Output of a DFT surrogate for real and hypothetical materials (not simulated directly).

Task: estimate the ML-HSE06 + spin-orbit coupling result for Al0.6875In0.3125P/AlP0.4375As0.5625, (110) orientation, at the in-plane lattice constant of Ge.
Answer: predicted bandgap of In0.3125Al0.6875P 2.18 eV

Q: What does ML-HSE06 + spin-orbit coupling give for AlSb/InP, (001) orientation, at the in-plane lattice constant of GaSb?
A: The predicted bandgap of AlSb is 1.47 eV.

Task: estimate the ML-HSE06 + spin-orbit coupling result for AlSb0.125As0.875/Ge0.40625Si0.59375, (001) orientation, at the in-plane lattice constant of Si0.75Ge0.25.
Answer: predicted bandgap of AlAs0.875Sb0.125 1.27 eV

Q: What does ML-HSE06 + spin-orbit coupling give for Pd/Si, (110) orientation, at the in-plane lattice constant of Si0.25Ge0.75?
A: The predicted bandgap of Pd is 0.88 eV.

Q: What does ML-HSE06 + spin-orbit coupling give for Ga0.375In0.625As/Al0.4375In0.5625As, (001) orientation, at the in-plane lattice constant of InAs?
A: The predicted bandgap of In0.625Ga0.375As is 0.275 eV.

Task: estimate the ML-HSE06 + spin-orbit coupling result for Ga0.75Al0.25As/GaAs, (001) orientation, at the in-plane lattice constant of Al0.5Ga0.5P.
Answer: predicted bandgap of Al0.25Ga0.75As 1.62 eV

Q: What does ML-HSE06 + spin-orbit coupling give for MgTe/Hg0.5625Mg0.4375Te on CdTe(001)?
A: The predicted bandgap of MgTe is 2.95 eV.

Q: What does ML-HSE06 + spin-orbit coupling give for GaSb0.8125As0.1875/Ga0.9375Al0.0625Sb, (001) orientation, at the in-plane lattice constant of InAs?
A: The predicted bandgap of GaAs0.1875Sb0.8125 is 0.424 eV.

Q: What does ML-HSE06 + spin-orbit coupling give for Zn0.75Hg0.25S/AlP, (001) orientation, at the in-plane lattice constant of GaP?
A: The predicted bandgap of Hg0.25Zn0.75S is 2.31 eV.

Q: What does ML-HSE06 + spin-orbit coupling give for In0.625Al0.375As0.6875P0.3125/AlSb0.375As0.625, (001) orientation, at the in-plane lattice constant of GaAs?
A: The predicted bandgap of In0.625Al0.375As0.6875P0.3125 is 1.51 eV.

Task: estimate the ML-HSE06 + spin-orbit coupling result for In0.25Al0.75As0.4375P0.5625/GaP0.4375As0.5625, (001) orientation, at the in-plane lattice constant of GaAs.
Answer: predicted bandgap of In0.25Al0.75As0.4375P0.5625 2.04 eV

Q: What does ML-HSE06 + spin-orbit coupling give for In0.125Ga0.875As0.6875P0.3125/Ge0.15625Si0.84375, (001) orientation, at the in-plane lattice constant of In0.75Al0.25As?
A: The predicted bandgap of In0.125Ga0.875As0.6875P0.3125 is 0.531 eV.

Task: estimate the ML-HSE06 + spin-orbit coupling result for In0.3125Ga0.6875Sb/AlSb on AlAs0.0625Sb0.9375(110).
Answer: predicted bandgap of In0.3125Ga0.6875Sb 0.346 eV

Q: What does ML-HSE06 + spin-orbit coupling give for In0.4375Ga0.5625As0.5625P0.4375/GaAs0.8125P0.1875 on GaAs(001)?
A: The predicted bandgap of In0.4375Ga0.5625As0.5625P0.4375 is 1.28 eV.

Q: What does ML-HSE06 + spin-orbit coupling give for Ga0.8125Al0.1875As/Zn0.6875Hg0.3125S, (001) orientation, at the in-plane lattice constant of In0.375Al0.625As?
A: The predicted bandgap of Al0.1875Ga0.8125As is 1.08 eV.

Task: estimate the ML-HSE06 + spin-orbit coupling result for In0.1875Al0.625Ga0.1875P/Al0.8125In0.1875P, (110) orientation, at the in-plane lattice constant of GaAs.
Answer: predicted bandgap of In0.1875Al0.625Ga0.1875P 2.09 eV

Q: What does ML-HSE06 + spin-orbit coupling give for In0.6875Al0.3125As/Hg0.6875Cd0.3125S on In0.375Al0.625As(001)?
A: The predicted bandgap of In0.6875Al0.3125As is 1.04 eV.

Q: What does ML-HSE06 + spin-orbit coupling give for In0.875Ga0.125As0.75Sb0.25/AlSb0.9375As0.0625, (001) orientation, at the in-plane lattice constant of GaSb?
A: The predicted bandgap of In0.875Ga0.125As0.75Sb0.25 is 0.116 eV.

Q: What does ML-HSE06 + spin-orbit coupling give for Mg0.8125Hg0.1875S/In0.25Al0.125Ga0.625As0.875P0.125, (110) orientation, at the in-plane lattice constant of GaAs?
A: The predicted bandgap of Hg0.1875Mg0.8125S is 3.20 eV.

Q: What does ML-HSE06 + spin-orbit coupling give for Ga0.5625In0.4375P/Ga0.1875In0.8125As, (001) orientation, at the in-plane lattice constant of GaAs?
A: The predicted bandgap of In0.4375Ga0.5625P is 1.96 eV.

Q: What does ML-HSE06 + spin-orbit coupling give for Zn0.875Mg0.125O/Ga0.25In0.75N, (0001) orientation, at the in-plane lattice constant of In0.3125Al0.6875N?
A: The predicted bandgap of Mg0.125Zn0.875O is 2.81 eV.

Task: estimate the ML-HSE06 + spin-orbit coupling result for Ga0.5Al0.5N/Al0.6875In0.3125N, (10−10) orientation, at the in-plane lattice constant of MgO.
Answer: predicted bandgap of Al0.5Ga0.5N 4.08 eV

Task: estimate the ML-HSE06 + spin-orbit coupling result for In0.875Ga0.125As/AlSb on In0.4375Ga0.5625Sb(001).
Answer: predicted bandgap of In0.875Ga0.125As 0.113 eV

Task: estimate the ML-HSE06 + spin-orbit coupling result for Al0.875In0.125Sb/Ga0.125In0.875As, (110) orientation, at the in-plane lattice constant of GaSb.
Answer: predicted bandgap of In0.125Al0.875Sb 1.26 eV